ML-r2SCAN gives the (221) surface of Fe$_2$ZrO$_5$ (space group C2/c, #15) (from the bulk band edges) an ionization energy of 6.78 eV.
ML-r2SCAN+U gives Fe$_2$(SeO$_4$)(OH)$_2$ (space group C2/c, #15) a G of 28.0 GPa.